Neural-network predictions for materials that may not exist

At the ML-r²SCAN on a learned potential's paths level, zinc vacancy migration in tetragonal Sr-Ru-Zn-Ga compound SrRuZn2Ga (space group P4/mmm) (path: the easiest) shows a migration energy barrier of 0.94 eV.